# Values estimated by a neural network for materials that may not exist (not calculations)

[ML-r2SCAN meta-GGA] Ti₇Zn₈Si₈Ru (P321): cohesive energy per atom with spin-orbit coupling (SOC) = 4.07 eV per atom